Provenance: each value below was estimated by a machine-learned model emulating the named method, and none was calculated or measured. Some random noise has been added.

The short answer is that the surrogate HSE06 incremental binding energy (separate cluster and interstitial minus the combined complex, all neutral) for interstitial Au trapped by a vacancy decorated with one Mg on adjacent substitutional sites in germanium is 3.5 eV.
If you need the relaxed work of separation (cost per unit area of detaching the film, with the impurity on the more favourable face) for an overlayer of RuAl(110) on CaF2(110) (fluorite structure) with F at a dose of 3.6e14 cm^-2 at the buried interface (remark: this method failed a lab check: a work of adhesion's change between two substrates), surrogate r2SCAN+rVV10 gives 0.62 J/m².
In the case of SiGe, ordered as zinc blende (the real alloy is random) containing the Cu-on-Ge substitution and Pd substituting for Ge as nearest neighbours, the pair stabilization energy (energy saved by combining two neutral defects into a neutral complex) from surrogate HSE06 is 0.51 eV.
In the case of Ge at a site normally held by Si at the junction of Hf3Ge2 and Si(001) (remark: an idealized interface), the interface segregation energy (lowest-energy interface site minus semiconductor bulk site) from surrogate r2SCAN is -0.1 eV.
